Machine-learning estimates, not calculations

| formula | theory | remark | result |
|---|---|---|---|
| Cu3Au(111) on SiO2(110) (rutile structure) | ML-predicted r2SCAN+rVV10 | this method failed a lab check: a work of adhesion's change between two substrates | work of separation (WoS) 0.73 J/m2 |
| Fm-3m VN(100) on I4/mcm KN3(001) | ML-predicted r2SCAN+rVV10 | this method failed a lab check: work of separation | work of interfacial separation 0.74 J/m2 |
| Pd(100) with a Cr2AlC(0001) overlayer | ML-predicted r2SCAN+rVV10 | - | work of interfacial separation 5.43 J/m2 |
| BeS(110) with a ThRh3(110) overlayer | ML-predicted r2SCAN+rVV10 | this method failed a lab check: work of separation | work of interfacial separation 1.82 J/m2 |
| GaF3(01-12) with an YFeO3(110) overlayer | ML-predicted r2SCAN+rVV10 | - | work of interfacial separation 1.6 J/m2 |
| YB6(110) with a ZrGe2(021) overlayer | ML-predicted r2SCAN+rVV10 | - | work of interfacial separation 2.11 J/m2 |
| I4/mcm CuAl2(110) on P4/nmm HfSiS(001) | ML-predicted r2SCAN+rVV10 | - | work of interfacial separation 0.61 J/m2 |
| F-43m BAs(111)A on P-3m1 TiS2(0001) | ML-predicted r2SCAN+rVV10 | - | work of interfacial separation 1.67 J/m2 |
| Sc(0001) on SnO2(100) (rutile structure) | ML-predicted r2SCAN+rVV10 | this method failed a lab check: a work of adhesion's change between two substrates | work of separation (WoS) 6.07 J/m2 |
| Pt(111) on an OsB2(210) (ruthenium diboride structure) substrate | ML-predicted r2SCAN+rVV10 | this method has passed no lab check, and failed one on pairs that react | work of separation (WoS) 3.92 J/m2 |
| LaCu2(10-11) with an Ir2Si(100) overlayer | ML-predicted r2SCAN+rVV10 | - | work of interfacial separation 3.52 J/m2 |
| Cr3Si(111) with a TiSe2(0001) overlayer | ML-predicted r2SCAN+rVV10 | - | work of interfacial separation 2.4 J/m2 |
| Si(110) with a RhTe(10-10) overlayer | ML-predicted r2SCAN+rVV10 | this method failed a lab check: work of separation | work of interfacial separation 2.34 J/m2 |
| In(101) on a SrO(110) (rock salt structure) substrate | ML-predicted r2SCAN+rVV10 | this method failed a lab check: a work of adhesion's change between two substrates | work of separation (WoS) 1.31 J/m2 |
| I4/mmm ZrAl3(001) on Fm-3m Ca(110) | ML-predicted r2SCAN+rVV10 | - | work of interfacial separation 1.65 J/m2 |
| ZnCN2(110) with a TaP(103) overlayer | ML-predicted r2SCAN+rVV10 | this method failed a lab check: work of separation | work of interfacial separation 0.63 J/m2 |